# Estimates from a network trained on simulations for real and hypothetical materials (not calculations)

Co(10-10)/1L GeSe
functional: ML-r2SCAN+rVV10
ideal work of separation (unrelaxed): 3.07 J/m^2